Machine-learning estimates for real and hypothetical materials

Tl2KSbCl6 in Fm-3m was studied in ML-r2SCAN+rVV10, where its Young's modulus equals 21.5 GPa.